Rough figures, taken from calculations and perturbed at random.

At the approximate DFT (r2SCAN) level, the segregation energy (from the interior of Ge) for N in place of Ge or Si at the interface of Ge on Si0.25Ge0.75(001) (0.79×10¹⁴ per cm²) (remark: another sort of site lies lower; the alloy is an ordered stand-in) is -0.22 eV.
In the case of Te in place of Ge or Si at the interface of Si0.5Ge0.5 on Si(111) (1.95×10¹⁴ per cm²) (remark: the alloy is an ordered stand-in), the segregation energy (from the interior of Si) from approximate hybrid DFT (HSE06) is about -0.07 eV.
For the (C<sub>Si</sub>–O<sub>N</sub>) defect complex in beta-Si<sub>3</sub>N<sub>4</sub> (remark: the host may rearrange around O_N(0)), the binding energy (positive if they attract) (C_Si(0) + O_N(0) → C_Si–O_N(0)) at the approximate DFT (r2SCAN) level of theory is about 2.8 eV.
The approximate dielectric-dependent hybrid with spin–orbit coupling functional places the electron barrier from the first layer into the second for Sr0.5Pb0.5Hf0.25Ti0.75O3/LaScO3 on La0.5Y0.5Al0.25Sc0.75O3(001) (remark: this method failed a lab check: barrier for electrons) at 2.63 eV.
Checked the approximate HSE06 with spin–orbit coupling shift of the electron barrier for a substitutional sulfur dopant at the amorphous-Ti<sub>0.50</sub>Si<sub>0.50</sub>-on-Si contact (wide sample 3, atomic layer 1, Si site 7, neighbouring atoms: 5 Ti and 2 Si) and got about 0.0 eV.
In the approximate hybrid DFT (HSE06) description of the Ge/Si(110) heterojunction with F incorporated interstitially at the interface (1.59·10¹⁴ at./cm²), the segregation energy (from the interior of Ge) is about 0.0 eV.
System: ML α-In<sub>2</sub>Se<sub>3</sub> (octahedral In down)/Cu(110); functional: approximate r2SCAN+rVV10; unrelaxed work of separation: about 1.5 J/m².
With approximate DFT (r2SCAN), the binding energy (positive if they attract) (v_Ge(-1) + v_Si(-1) → v_Ge–v_Si(-2)) for the (V<sub>Ge</sub>–V<sub>Si</sub>) defect complex in zinc-blende Si<sub>0.5</sub>Ge<sub>0.5</sub> (F-43m, no. 216, alloy with ordered site occupancy) (remark: v_Ge–v_Si can rearrange into a lower defect; v_Ge(-1) can rearrange into a lower defect) is 1.89 eV.
[approximate r2SCAN+rVV10] The unrelaxed work of separation for ML GeSe/NbS<sub>2</sub> is 0.3 J/m².
Question: For Ni(111) bonded to BaSO<sub>4</sub>(100), what is the electron barrier in approximate r2SCAN+rVV10 with HSE06 band edges? Answer: about 3.23 eV.
The predicted conduction offset (film less substrate) for R-3m Bi2GeTe4(0001) on Pnma SrV2O6(100), using approximate r2SCAN+rVV10 with HSE06 band edges, is -0.5 eV.
The approximate DFT (r2SCAN) functional places the metastable transition level above valence band (+2/+1) for the (Cl<sub>O</sub>–F<sub>i</sub>) defect complex in monoclinic ZrO<sub>2</sub> at about 1.23 eV.
System: the InP/In<sub>0.8125</sub>Ga<sub>0.1875</sub>As<sub>0.9375</sub>P<sub>0.0625</sub> heterojunction grown on InP(001); functional: approximate HSE06 with spin–orbit coupling; hole barrier from the first layer into the second: -0.67 eV.
Approximate DFT (r2SCAN) binding energy (positive if they attract) (Sr_Zr(0) + F_i(-1) → Sr_Zr–F_i(-1)) for the (Sr<sub>Zr</sub>–F<sub>i</sub>) defect complex in baddeleyite (ZrO<sub>2</sub>) (remark: Sr_Zr–F_i(-1) can rearrange into a lower defect; the host may rearrange around Sr_Zr–F_i(-1); Sr_Zr–F_i can rearrange into a lower defect; the host may rearrange around Sr_Zr(0); F_i can rearrange into a lower defect): 2.03 eV.
Method: approximate hybrid DFT (HSE06); property: binding energy (positive if they attract) (F_O(+1) + Ga_Ge(-1) → F_O–Ga_Ge(0)); structure: F on O's site next to Ga on Ge's site in rutile GeO2 (P42/mnm); value: about 1.1 eV.
